Approximate values: calculated results with some random noise added.

[approximate r2SCAN+rVV10] The ideal work of separation (W_sep) for Fm-3m TaC(100) on P4132 Nb3Al2C(100) is about 3.45 J m⁻².
As for a hexagonal GaN(10-10)/trigonal La2O2Se(01-11) stack, the ideal work of separation (W_sep) with approximate r2SCAN+rVV10 comes out at about 1.26 J m⁻².
The separation work for Au(001) in contact with Si3N4(0001) (β-silicon nitride structure) (remark: this method failed its lab check), according to approximate r2SCAN+rVV10, is 0.79 J m⁻².
Here the ideal work of separation (W_sep) for a cubic AlP(100)/orthorhombic Sb2Se3(100) stack is given by approximate r2SCAN+rVV10 as about 0.9 J m⁻².
The short answer is that the approximate r2SCAN+rVV10 ideal work of separation (W_sep) for an orthorhombic HfSi2(021)/orthorhombic BaAg2(011) stack is 1.73 J m⁻².
According to approximate r2SCAN+rVV10, the ideal work of separation (W_sep) for a hexagonal Ti(10-10)/orthorhombic BaSiO3(001) stack (remark: this method failed a lab check: work of separation) equals about 1.77 J m⁻².
According to approximate r2SCAN+rVV10, the ideal work of separation (W_sep) for P42/mnm GeO2(100) on I41/a NbO2(100) equals 1.27 J m⁻².
